{"formula": "ZrIrSi(001) slab", "sg": "Pnma, No. 62", "xc": "ML-DFT-r2SCAN", "specific surface energy [J m-2]": 2.53}